Machine-learning estimates, not calculations

a film of cubic K2O(111) on cubic NaF(100) was studied in ML-estimated r²SCAN+rVV10, where its work of separation per unit area equals 0.24 J/m2. Cmcm Zr3AlN(001) on R-3m B13C2(01-12) was studied in ML-estimated r²SCAN+rVV10, where its work of separation per unit area equals 4.14 J/m2. Within ML-estimated r²SCAN+rVV10, the Cu(001)/ilmenite-structured MgTiO3(0001) interface (remark: this method failed a lab check: a work of adhesion's change between two substrates) is found to have an interface separation energy of 0.89 J/m2. a film of orthorhombic CuTe(001) on orthorhombic Ti9Se2(010) was studied in ML-estimated r²SCAN+rVV10, where its work of separation per unit area equals 1.12 J/m2. Within ML-estimated r²SCAN+rVV10, a film of tetragonal TaP(103) on rhombohedral BaGeF6(01-12) (remark: this method failed a lab check: work of separation) is found to have a work of separation per unit area of 0.85 J/m2. Within ML-estimated r²SCAN+rVV10, I41/amd Sn(101) on Pnnm Pd2B(101) is found to have a work of separation per unit area of 2.17 J/m2. Within ML-estimated r²SCAN+rVV10, a film of bcc Nb(111) on tetragonal Ca4As2O(101) (remark: this method failed a lab check: work of separation) is found to have a work of separation per unit area of 1.89 J/m2. a film of cubic FeRh(110) on hexagonal Mg(10-11) was studied in ML-estimated r²SCAN+rVV10, where its work of separation per unit area equals 2.48 J/m2. P-6m2 ZrTe(10-10) on Pnma Ir3Si4(100) was studied in ML-estimated r²SCAN+rVV10, where its work of separation per unit area equals 1.1 J/m2. a film of cubic TmAu(110) on cubic PbS(110) was studied in ML-estimated r²SCAN+rVV10 (remark: this method failed a lab check: work of separation), where its work of separation per unit area equals 1.63 J/m2. Within ML-estimated r²SCAN+rVV10, a film of rock-salt InTe(100) on cubic HoTe(100) is found to have a work of separation per unit area of 1.1 J/m2. a film of α-MoGe2(001) on tetragonal ZrO2(001) was studied in ML-estimated r²SCAN+rVV10 (remark: this method failed a lab check: work of separation), where its work of separation per unit area equals 1.49 J/m2. Within ML-estimated r²SCAN+rVV10, Cmcm NiB(010) on I4/mmm VNi3(112) is found to have a work of separation per unit area of 4.02 J/m2. a film of hexagonal YCuO2(11-20) on tetragonal AgAlS2(101) was studied in ML-estimated r²SCAN+rVV10, where its work of separation per unit area equals 1.19 J/m2. a film of bcc V(110) on cubic Rb2PtCl6(110) was studied in ML-estimated r²SCAN+rVV10 (remark: this method failed a lab check: work of separation), where its work of separation per unit area equals 2.06 J/m2. Within ML-estimated r²SCAN+rVV10, a film of orthorhombic PtGe2(010) on cubic InAs(100) (remark: this method failed a lab check: work of separation) is found to have a work of separation per unit area of 1.02 J/m2. Within ML-estimated r²SCAN+rVV10, a film of TiSi2(001) (Cmcm) on hexagonal AuSn(10-10) is found to have a work of separation per unit area of 1.72 J/m2. Within ML-estimated r²SCAN+rVV10, a film of β-Mn-type Mo3Al2C(100) on α-MoB(001) is found to have a work of separation per unit area of 4.29 J/m2. Within ML-estimated r²SCAN+rVV10, the Cu(111)/ilmenite-structured MgTiO3(10−14) interface (remark: this method failed a lab check: a work of adhesion's change between two substrates) is found to have an interface separation energy of 0.88 J/m2. Within ML-estimated r²SCAN+rVV10, a film of orthorhombic Y4C5(110) on cubic Si(111) (remark: this method failed a lab check: work of separation) is found to have a work of separation per unit area of 2.62 J/m2. a film of CsCl-type ThTe(110) on L21 Co2FeAl(100) was studied in ML-estimated r²SCAN+rVV10, where its work of separation per unit area equals 3.4 J/m2. the Au(111)/ZrO2-ended cubic perovskite-structured BaZrO3(001) interface was studied in ML-estimated r²SCAN+rVV10 (remark: this method failed a lab check: a work of adhesion's change between two substrates), where its interface separation energy equals 0.89 J/m2. P6/mmm LaGa2(0001) on Cmcm YGe(001) was studied in ML-estimated r²SCAN+rVV10, where its work of separation per unit area equals 1.93 J/m2. Within ML-estimated r²SCAN+rVV10, I23 Bi12SiO20(110) on Fm-3m Rb2Se(110) is found to have a work of separation per unit area of 0.79 J/m2.